Neural-network predictions for real and hypothetical materials

ML-DFT-r2SCAN predicts that LaEr3S6 (P2_1/m, No. 11) has an infrared intensity IIR of the strongest IR-active phonon of 1200 km/mol.